Estimates, from a fitted model

For each compound: ML-estimated lattice thermal conductivity [W/mK]; ML-estimated Debye θ [K]; ML-estimated volume per atom [Å³]; ML-estimated thermal conductivity [W/m·K]
Lu0.1Sc0.9AuSn is 6.3 300 22 4.59
FeAs2Te is 4.53 280 20 4.85
TaCoNi is 11.0 370 12.9 19.0
Cu4LaGe8 (I4/mmm) is 2.20 320 17.1 15.5
Lu6Sn2Mo is 3.03 210 25 4.04
TbNi0.98Co0.02Sb is 3.65 310 21 3.07
P6PdRu is 14.1 500 16.1 10.2
VInFe2 is 11.5 380 13.6 14.8
SCoBi (F-43m) is 3.63 280 18.4 3.12
ErPd0.24Ni0.72Sb is 3.73 300 21 2.71
Nb4CrTe2Os2Au3 is 2.37 210 18.2 2.10
DySb2Zn2 is 2.84 230 25 8.1
Tl2S5B2 is 0.83 170 21 0.94
Sr0.846Ba0.094Fe4Sb12.08 (Im-3) is 1.69 290 23 1.84
CaGeFe2 is 4.29 350 17.3 4.29
AlNa6Sb3 is 0.76 220 29 1.27
Nb7La8O22 is 5.7 420 13.3 8.5
GeBi1.25Sb0.75Te4 is 0.435 160 31 0.67
Ge3Fe is 3.18 380 15.6 6.9
HoFIn is 4.27 230 20 15.5
YTeAs (Pnma) is 3.15 280 25 1.96
GeCr3SbTe7 is 1.15 190 26 1.02
RuGe0.48Sb2Te0.52 is 1.98 250 23 2.23
CeSiAu is 4.07 250 22 2.73